Estimated by a model fitted to DFT

Calculations on C on Hf's site next to interstitial vanadium (V, which isn't a vacancy) in monoclinic HfO2 (P21/c) with ML-predicted hybrid DFT (HSE06) yield an Eb (C(Hf)⁴⁻ + vanadium(i)⁰ → (C(Hf)–vanadium(i))⁴⁻, isolated defects minus complex) of 3.05 eV.
With estimated hybrid DFT (HSE06), we obtain for diffusion of Ga-site Zr via Ga vacancies in gallium(III) antimonide (F-43m, cubic) (zinc-blende, +4 charge state) a migration barrier of 2.01 eV.
Calculations on Ge on Sn's site next to Y on Sn's site in rutile SnO2 (P42/mnm) with ML-hybrid DFT (HSE06) yield an Eb (neutral pair from neutral constituents, isolated defects minus complex) of 0.5 eV.
With ML-estimated hybrid DFT (HSE06), we obtain for the Te(As)–C(Ga) pair in CuAu-type In0.5Ga0.5As (an ordered alloy) (remark: shallow levels aren't counted) a (2+/0) thermodynamic transition level above the valence band edge of 0.49 eV.